compound & symmetry & functional & remark & result \\
\hline
La6Co2C & C2/m, #12 & ML-r2SCAN & - & electrical resistivity at 300 K 123 μΩ-cm \\
InAs0.5P0.5/In0.375Al0.625As0.4375Sb0.5625, strained to GaAs (110) & - & ML-HSE06+SOC & this method failed a lab check & valence band offset of InAs0.5P0.5 with respect to In0.375Al0.625As0.4375Sb0.5625 -0.53 eV \\